Formula & Symmetry & Theory & Result \\
\hline
Y3RhO6 & R-3 & ML-DFT-r2SCAN & tensile modulus 152 GPa \\
LaCa5Ag6 & Cmmm & ML-DFT-r2SCAN & interband ε2 at 1 eV 12.2 \\